Estimates for ideal, clean interfaces

| compound | method | remark | interfacial work of separation [J m⁻²] |
|---|---|---|---|
| trigonal SrMg2Sb2(0001) on a rhombohedral gallium fluoride (0001) substrate | estimated r2SCAN+rVV10 | - | 2.1 |
| tetragonal Hf5Te4(110) on a rhombohedral diyttrium carbide (10-14) substrate | estimated r2SCAN+rVV10 | - | 2.08 |
| fcc aluminum(100) on a B2 YAg(111) substrate | estimated r2SCAN+rVV10 | - | 2.27 |
| monoclinic Ta6S(001) on an orthorhombic disilicon dinitride oxide (110) substrate | estimated r2SCAN+rVV10 | this method failed a lab check: work of separation | 3.16 |
| hexagonal Ti2AlC(0001) on a MAX-phase Ti2GaN(0001) substrate | estimated r2SCAN+rVV10 | - | 5 |
| hexagonal hafnium(10-10) on a cubic Sr3SnO(100) substrate | estimated r2SCAN+rVV10 | - | 2.17 |
| hexagonal hafnium diboride (10-11) on a fcc silver(110) substrate | estimated r2SCAN+rVV10 | - | 2.29 |
| α-V2C(110) on an orthorhombic dicalcium silicide (001) substrate | estimated r2SCAN+rVV10 | this method failed a lab check: work of separation | 2.42 |
| orthorhombic dicalcium germanide (001) on an orthorhombic beryllium silicon nitride (010) substrate | estimated r2SCAN+rVV10 | - | 1.38 |
| P-4m2 HgCdTe2(100) [zincblende (110)] on P-4m2 Ga2AsP(112) [zincblende (110)] | estimated r2SCAN+rVV10 | - | 0.54 |
| orthorhombic zinc silicon nitride (100) on an orthorhombic ruthenium diantimonide (010) substrate | estimated r2SCAN+rVV10 | - | 1.46 |
| orthorhombic Y4C5(010) on a hexagonal cobalt(0001) substrate | estimated r2SCAN+rVV10 | - | 3.21 |
| D03 triiron silicide (111) on a hexagonal cadmium(0001) substrate | estimated r2SCAN+rVV10 | - | 1.98 |
| film of palladium(001) on gallium phosphate (01−12) | estimated r2SCAN+rVV10 | this method failed a lab check: a work of adhesion's change between two substrates | 0.98 |
| cubic rubidium fluoride (100) on an orthorhombic RbO(001) substrate | estimated r2SCAN+rVV10 | - | 0.24 |
| cubic lanthanum(100) on a monoclinic niobium diarsenide (20-1) substrate | estimated r2SCAN+rVV10 | - | 2.93 |